Neither calculated nor measured, every value below is a machine-learned model's estimate of what the named method would find. Some random noise has been added.

The ML-r2SCAN functional places the dopant segregation energy (positive if the dopant prefers the semiconductor interior to every interface site) for an extra Mo atom between lattice sites sitting between the Ga film and the Si(110) surface (remark: an idealized interface) at -2.09 eV.
The predicted segregation energy for the Pt_i defect at the plane of contact between Nb and Ge(001) (remark: an idealized interface), using ML-r2SCAN, is about -2.5 eV.
The predicted dopant segregation energy for the Yb (fcc)/Si(110) interface with a substitutional In atom (remark: an idealized interface), using ML-r2SCAN, is about -1.2 eV.
The short answer is that the ML-r2SCAN segregation energy per dopant atom for the Ni_i defect located at the Ge(111)/Ir2Si boundary (remark: an idealized interface) is -1.46 eV.
The entry for an interstitial H atom in the interfacial region of amorphous HfO2/Si3Ge(001) (remark: an idealized interface; a learned potential made the glass) records the ML-r2SCAN interface segregation energy (lowest-energy interface site minus semiconductor bulk site) as -1.7 eV.
In this work, the interface segregation energy (referenced to the dopant inside the semiconductor, negative if the best interface site attracts it) for Mg substituting for Si at the boundary between Si(001) and a film of Rh2Sb (remark: an idealized interface) at the ML-r2SCAN level is -3.03 eV.
The ML-r2SCAN functional places the segregation energy (dopant energy at the best interface site minus that inside the semiconductor) for a single Zn atom replacing Si at the buried interface of BeAu-covered Si(111) (remark: an idealized interface) at -1.3 eV.
For a single S atom replacing Si at the interface between Pt2Si (ThH2 type) and SiGe(001) (remark: an idealized interface), we find the ML-r2SCAN interfacial segregation energy (energy at the preferred interface site, taking the semiconductor interior as zero) to be about -0.5 eV.
The ML-r2SCAN prediction for the interface segregation energy of an interface between Zr2Si and SiGe(110) containing C occupying one Si site (remark: an idealized interface) is -2.2 eV.
Checked the ML-r2SCAN segregation energy per atom (most stable interface position minus a position inside the semiconductor) for one B atom in an interstitial position at the buried interface of Na-covered Si(001) (remark: an idealized interface) and got about -2.3 eV.
The short answer is that the ML-r2SCAN interfacial dopant segregation energy for O at an interstitial site where Mo meets Si(111) (remark: an idealized interface) is about -0.7 eV.
At the ML-r2SCAN level, the segregation energy per dopant atom for LaPd3 on Si(001) with a single Bi atom replacing Si at the interface (remark: an idealized interface) is about -1.6 eV.
ML-r2SCAN predicts the best-site segregation energy for the As_Si substitutional defect at the interface of Si(110) with an overlayer of ErBi (remark: an idealized interface) to be -1.8 eV.
At the ML-r2SCAN level, the segregation energy (best interface site versus semiconductor bulk, negative values favour pile-up) for a single C atom replacing Si where Er (hcp) meets Si(001) (remark: an idealized interface) is about -1.3 eV.
